Surrogate-model predictions

crystal	space group	case	functional	result
monoclinic HfO2	-	Co_i-K_i pair	estimated HSE06	binding energy (positive if they attract) (Co_i(-1) + K_i(+1) → Co_i–K_i(0)) 0.51 eV
β-Ga2O3	C2/m	Cr atom at an interstitial site beside Li on the Ga site	surrogate HSE06	neutral binding energy 6.39 eV